Output of a DFT surrogate for materials that may not exist (not simulated directly):

ML-r²SCAN+U+rVV10 predicts that Cu$_{3}$Mo$_{4}$O$_{12}$ (R-3, no. 148) (remark: without LO-TO splitting) has an ω$_{max}$(Γ) of 748 cm^-1. ML-r²SCAN+U+rVV10 predicts that TiOCl (Pmmn, no. 59) (remark: without LO-TO splitting) has an ω$_{max}$(Γ) of 610 cm^-1.